formula & symmetry & case & method & VBM depth below vacuum [eV] \\
\hline
SrLaGaO4 (100) surface & Cmc21, No. 36 & - & ML-r2SCAN & 4.62 \\
SrCa2AlN3 & P21/c & (110) surface & ML-r2SCAN & 2.40 \\